In place of calculations or measurements, all entries below give a machine-learned model's estimate of what the named method would yield. Some random noise has been added.

Our estimated r2SCAN estimate of the segregation energy per atom (most stable interface position minus a position inside the semiconductor) for substitutional Sb at the buried interface of Cu2As-covered Si(001) (remark: an idealized interface) is -0.45 eV.
The entry for a substitutional Be atom at the Lu3Si5/Si(111) interface (remark: an idealized interface) records the estimated r2SCAN segregation energy (dopant energy at the best interface site minus that inside the semiconductor) as about -1.3 eV.
For reference, the estimated r2SCAN bulk-to-interface transfer energy (dopant energy at the best interface site minus that in the semiconductor) for BaGe on Si(001) with the Al interstitial at the interface (remark: an idealized interface) is -1.80 eV.
For an interface between ZrAg and Si(001) containing an extra Al atom between lattice sites (remark: an idealized interface), we find the estimated r2SCAN bulk-to-interface transfer energy (dopant energy at the best interface site minus that in the semiconductor) to be -2.87 eV.
